Surrogate-model predictions for materials that may not exist:

ML-r2SCAN run on Ag3Mg2Zn6 (space group C2/m, #12) finished: reflectance at 550 nm = 77.0 %
ML-r2SCAN run on Au5Cd (space group Cmmm, #65) finished: reflectance at 550 nm = 66.6 %
ML-r2SCAN run on AsPdZn11 (space group C2/m, #12) finished: reflectance at 550 nm = 73.1 %
ML-r2SCAN run on LaSr7 (space group Fm-3m, #225) finished: reflectance at 550 nm = 63.5 %
ML-r2SCAN run on MoPdPt3Ru2Ta2 (space group Imm2, #44) finished: reflectance at 550 nm = 58.8 %
ML-r2SCAN run on MgNi8Sc3 (space group R3m, #160) finished: reflectance at 550 nm = 59.5 %
ML-r2SCAN run on AlFeNbSi (space group F-43m, #216) finished: reflectance at 550 nm = 51.4 %
ML-r2SCAN run on Al2Cu4ScTi (space group P4/mmm, #123) finished: reflectance at 550 nm = 41.3 %
ML-r2SCAN run on CuVMn (space group Imma) finished: reflectance at 550 nm = 54.8 %
ML-r2SCAN run on Ga2Pd4Pr3 (space group C2/m, #12) finished: reflectance at 550 nm = 50.1 %
ML-r2SCAN run on NRu2Zr3 (space group P4/mmm, #123) finished: reflectance at 550 nm = 49.0 %
ML-r2SCAN run on Ca6Mg5Sn (space group Cmmm) finished: reflectance at 550 nm = 59.5 %
ML-r2SCAN run on Au2MnPd (space group Cmmm, #65) finished: reflectance at 550 nm = 57.6 %
ML-r2SCAN run on NbFe6Rh (space group P4/mmm) finished: reflectance at 550 nm = 58.1 %
ML-r2SCAN run on AsCCdY4 (space group Cmcm, #63) finished: reflectance at 550 nm = 39.4 %
ML-r2SCAN run on CuFe3Pt4 (space group P4/mmm, #123) finished: reflectance at 550 nm = 61.1 %
ML-r2SCAN run on Al6FeZn5 (space group P4/mmm, #123) finished: reflectance at 550 nm = 72.2 %
ML-r2SCAN run on Bi4In5 (space group I4/mmm, #139) finished: reflectance at 550 nm = 78.3 %
ML-r2SCAN run on Au9B2Ga4 (space group I-42m, #121) finished: reflectance at 550 nm = 69.4 %
ML-r2SCAN run on Au3In2Zn2 (space group C2/m, #12) finished: reflectance at 550 nm = 75.3 %
ML-r2SCAN run on PdTa5Zn4 (space group P4/mmm, #123) finished: reflectance at 550 nm = 53.2 %
ML-r2SCAN run on Zr2Zn5Cu8Pd9 (space group C222) finished: reflectance at 550 nm = 58.5 %
ML-r2SCAN run on In12GaSn3 (space group P4/mmm) finished: reflectance at 550 nm = 87.9 %
ML-r2SCAN run on CaLa2Mg4Pd4 (space group Immm, #71) finished: reflectance at 550 nm = 59.2 %